solid solution of bromine in molybdenum at a temperature of 700 K by ML-r2SCAN -> free energy of solute segregation to grain boundaries -1.73 eV
RbSrBr2Cl (Cmcm), (101) surface, from the bulk band edges by ML-HSE06 -> ionization potential (IP) 7.24 eV
amorphous Ti90B10 oxide by ML-r²SCAN+rVV10 (remark: a learned potential made the glass) -> formation energy relative to the pure elements -3.20 eV atom⁻¹
Li3Rh2 intermetallic (No. 194) by ML-r2SCAN -> estimated E_gap 0.00 eV
C6H4Cu2N2Ga2 (No. 40) by ML-r²SCAN+rVV10 (remark: without LO-TO splitting) -> maximum zone-center phonon frequency (no LO-TO splitting) 3315 1/cm
FeZr2Bi intermetallic (No. 136), (100) surface by ML-r2SCAN -> surface formation energy 0.98 J m-2
LiCa3P2H (No. 62) by ML-r2SCAN -> m_e* 1.22 m_e
ScAsSe3 (No. 8), Sc monovacancy (VSc) by ML-r²SCAN+rVV10 with HSE06 band edges (remark: further charges may be stable) -> acceptor ionization energy (0/−1) 0.23 eV
radium rhenium oxide (Ra3Re2O9) (No. 166) by ML-r2SCAN -> estimated E_gap 0.00 eV
CaSe (calcium monoselenide) (No. 216) by ML-r2SCAN -> ε_elec from r2SCAN 3.59
BaSnO3 (barium tin oxide) (No. 62), vacancy-mediated Ba self-diffusion, ion charge: 2, path: the easiest by ML-r²SCAN on a learned potential's paths -> migration barrier E_m 3.78 eV
Fe6AlTe2 (P-62m) by ML-PBEsol -> formation enthalpy 0.06 eV atom⁻¹
Hf6TeO2 (No. 162), (0001) surface by ML-RPBE -> H adsorption energy (RPBE) -0.88 eV
lead titanate/lanthanum aluminate, (001) orientation, at the in-plane lattice constant of CaZrO3 by an ML model of a dielectric-dependent hybrid with spin–orbit coupling (remark: this method failed a lab check) -> CBO (second layer relative to the first layer) 1.93 eV
yttrium gold selenide (YAuSe2) (No. 40) by ML-HSE06 -> electronic part of the relative permittivity (ε_el) 8.6
Sr2CaAuSe (P-6m2) by ML-r²SCAN+rVV10 -> shear modulus 15.8 GPa
Fe69Ta16B15 metallic glass by ML-r2SCAN (remark: a learned potential made the glass) -> formation energy relative to the pure elements 0.06 eV atom⁻¹
Be(0001) on ZnF2(100) (rutile structure) by ML-r²SCAN+rVV10 with HSE06 band edges -> electron injection barrier 1.35 eV
VZn3/c-BN(001) Schottky contact by ML-r²SCAN with HSE06 band edges (remark: this method failed a lab check) -> electron injection barrier 3.24 eV
WSi-terminated pentatungsten trisilicide (110)–potassium(110) interface by ML-r²SCAN+rVV10 (remark: this method failed a lab check) -> work of separation 1.24 J m-2
Ga3Y/amorphous silica by ML-r2SCAN (remark: a learned potential made the glass) -> unrelaxed work of adhesion 0.95 J m-2
Ba3WN4 (Pmn21), interstitial N by ML-DD-RSH-CAM (remark: further charges may be stable) -> acceptor ionization energy (0/−1) 2.20 eV
TaNi5TeSe (No. 65) by ML-r²SCAN+rVV10 -> B_0 66 GPa
LiZr3Zn2N (Fd-3m), (511) surface by ML-r2SCAN -> DFT-r2SCAN adsorption energy of atomic nitrogen -3.16 eV